| compound | symmetry | theory | remark | result |
|---|---|---|---|---|
| Ag5Ca4Ge3 | #8 | ML-DFT-r2SCAN | - | heat of formation -0.46 eV/atom |
| Ba0.5Pb0.5Hf0.75Ti0.25O3/BaSnO3, pseudomorphic on Ba0.5Ca0.5Zr0.25Hf0.75O3(001) | - | an ML model of a dielectric-dependent hybrid+SOC | this method failed a lab check | CBM of BaSnO3 relative to Ba0.5Pb0.5Hf0.75Ti0.25O3 -1.58 eV |